Machine-learning estimates for known or invented materials.

beta-NaFeO2-type lithium indium disulfide, point defect V_Li | ML-r2SCAN with HSE06 band edges (remark: further charges may be stable) | transition level above valence band (0/-1): 0.9 eV
CdZnSi2Sb4 (I-4), (112) surface | ML-DFT-r2SCAN | surface energy: 0.6 J/m2
Hf2N2S (Immm), point defect F_S | ML-r2SCAN with HSE06 band edges (remark: further charges may be stable) | transition level above valence band (+1/0): 2.5 eV
melt-quenched amorphous Al-Si-Ta-O-N (cation ratio Al:Si:Ta = 38:36:26, N/(N+O) = 0.54) | ML-r2SCAN+rVV10 (remark: a learned potential made the glass) | density: 5.1 g/cm³
Ta with Ti in solid solution (600 K) | ML-DFT-r2SCAN | free energy of segregation to grain boundaries: -0.4 eV
Li4Zn3Ga (Amm2) | ML-DFT-r2SCAN | formation energy: -0.2 eV/atom
LaFePt (P4/nmm), (001) surface | ML-DFT-r2SCAN | work function: 2.3 eV
Zn2Ag2BiSb2 (Cm) | ML-DFT-HSE06 | predicted band gap: 0.0 eV